However they are worded, all statements below give machine-learned estimates of the named method's results, not calculations or measurements. Some random noise has been added.

For the binding energy (neutral pair relative to its separate neutral parts, positive if bound) for a pair of adjacent defects in SiGe, ordered as zinc blende (the real alloy is random) comprising substitutional Co on the Ge site and Pt substituting for Si, the ML-estimated HSE06 value is about 0.32 eV.
The ML-estimated HSE06 result for the pair stabilization energy (energy saved by combining two neutral defects into a neutral complex) of the Au_i defect and the Cr_Si substitutional defect side by side in SiGe (F-43m) is 2.71 eV.
As for a vacant site bordered by one In and three Te in substitutional positions in silicon (remark: all defects neutral), the total cluster binding energy with ML-estimated HSE06 comes out at about 9.51 eV.
Modelling an extra Zr atom between lattice sites attached to a cluster of four B substituted next to a vacancy in Si (remark: all defects neutral) with ML-estimated HSE06, one finds that the incremental interstitial binding energy is about 4.6 eV.
Entry for the nearest-neighbour configuration of a single Ta interstitial and one La atom in place of a host Si atom in silicon: ML-estimated HSE06 neutral-pair binding energy (positive when the pair is more stable than its separate neutral parts) = 2.60 eV.
We consider Si (Fd-3m) containing an extra Ag atom between lattice sites attached to a monovacancy with two Ga substituted in its first shell, for which the ML-estimated HSE06 capture energy (drop in energy on adding one neutral interstitial to the neutral cluster) is about 3.5 eV.
What does ML-estimated HSE06 give for the neutral-pair binding energy (positive when the pair is more stable than its separate neutral parts) of Mn at an interstitial site as a nearest neighbour of Mo on a host lattice site in Si (Fd-3m)? 1.97 eV.
The ML-estimated HSE06 value of the total complex binding energy (summed formation energies of the neutral constituents minus that of the neutral cluster) for a dopant-vacancy complex of composition NSe2V in Si (Fd-3m) is 7.7 eV.
Note on a defect pair in SiGe (F-43m) with Sn substituting for Ge next to interstitial Hf: pair binding energy (energy of the isolated neutral defects minus that of the neutral pair) with ML-estimated HSE06 is about 0.71 eV.
What does ML-estimated HSE06 give for the neutral complex binding energy of La on the Ge sublattice paired with the Zn interstitial at nearest-neighbour distance in SiGe? about 2.9 eV.
Within ML-estimated HSE06, the binding energy (energy released when two neutral defects form a neutral pair) for the 1NN complex of one Pd atom in place of a host Si atom with Cu substituting for Si in SiGe comes to 0.4 eV.
In the case of interstitial vanadium adjacent to Au on a host lattice site in germanium (remark: all defects neutral), the pair binding energy from ML-estimated HSE06 is about 1.8 eV.
Using ML-estimated HSE06, we find that the defect-pair binding energy for a complex of an interstitial Cu atom and Al occupying one Ge site at nearest-neighbour separation in germanium (remark: all defects neutral) is 1.2 eV.
For the nearest-neighbour pair of Cu on the Ge sublattice and interstitial Mn in SiGe (F-43m), we find the ML-estimated HSE06 pair binding energy (energy of the isolated neutral defects minus that of the neutral pair) to be about 1.9 eV.
The complex binding energy (sum of the two neutral formation energies minus that of the neutral pair) obtained with ML-estimated HSE06 for an extra Pt atom between lattice sites in the first coordination shell of substitutional Mo in germanium is 2.2 eV.
